Surrogate-model predictions

Calculations on a defect pair of interstitial Cu and Ga-site Sn (Cu_i–Sn_Ga) in ZB gallium arsenide with surrogate HSE06 yield an association energy (isolated defects minus complex) for (Sn_Ga-Cu_i) (q = 0) formed from Sn_Ga (q = +1) + Cu_i (q = -1) of 0.5 eV.
Calculations on Fe on Ga's site next to Na on Ga's site in InGaZnO4 in P2/m (an ordered alloy) with estimated HSE06 yield an association energy (isolated defects minus complex) for neutral defects of 0.58 eV.
With surrogate HSE06, we obtain for a defect pair of interstitial Fe and Zr-site Hf (Fe_i–Hf_Zr) in m-zirconium dioxide an association energy (isolated defects minus complex) for (Hf_Zr-Fe_i) (q = +2) formed from Hf_Zr (q = 0) + Fe_i (q = +2) of 0.03 eV.
With surrogate HSE06, we obtain for Na on Hf's site next to Zr on Hf's site in HfO2 in Pca21 an association energy (isolated defects minus complex) for E_F at the CBM of -0.34 eV.
Calculations on a defect pair of a C interstitial and Si-site Sn (C_i–Sn_Si) in 4H-silicon carbide in P63mc, no. 186 with ML-estimated HSE06 yield an association energy (isolated defects minus complex) for (Sn_Si-C_i) (q = 0) formed from Sn_Si (q = 0) + C_i (q = 0) of -0.09 eV.
Calculations on P on Si's site next to Re on Si's site in α-quartz SiO2 in P3221 with estimated HSE06 yield an association energy (isolated defects minus complex) for (P_Si-Re_Si) (q = +3) formed from P_Si (q = +1) + Re_Si (q = +2) of -1.63 eV.